compound & space group & method & static dielectric constant \\
\hline
tetragonal calcium tungstate & - & ML-r²SCANh & 10.2 \\
Bi2TiO5 & Pnma & ML-r2SCAN & 40.0 \\
rhombohedral MgPtF$_6$ (magnesium platinum fluoride) & R$\bar{3}$ & ML-r2SCAN & 4.52 \\
rhombohedral RaThAs$_2$ (radium thorium arsenide) & R3 & ML-r²SCAN and r²SCAN+rVV10 & 28.6 \\
monoclinic K2 N2 O2 Si1 Zr1 & Cc & ML-r2SCAN & 11.5 \\
tetragonal S1 Se3 Te1 Zn5 & P4$_1$2$_1$2 & ML-r²SCANh & 9.2 \\
triclinic nickel molybdate & P$\bar{1}$ & ML-r²SCAN+U, with HSE06's ε∞ & 10.4 \\
Cs2K2CeO4 & Cmc21 & ML-PBE0 & 10.8 \\
B1 sodium hydride & - & ML-r2SCAN & 7.4 \\
cubic Ag1 Be5 Np1 Se4 Te3 & Fd$\bar{3}$m & ML-r2SCAN & 10.7 \\
tetragonal MgMnO$_2$ (magnesium manganese oxide) & I$\bar{4}$2d & ML-r²SCAN, with PBEsol+U's ε∞ & 7.4 \\
Ba2FeScO5 & Cm & ML-PBEsol+U & 20.8 \\
hexagonal ytterbium borate & P$\bar{6}$2c & ML-PBE0 & 10.5 \\
orthorhombic BiY$_2$IrO$_8$ (bismuth yttrium iridium oxide) & Cmmm & ML-r²SCAN and PBEsol+U & 22.2 \\
KUGeO5 & C2/c & ML-r²SCAN+U and HSE06 & 12.2 \\
BaGd2SrO5 & Pnma & ML-r²SCAN and HSE06 & 23.3 \\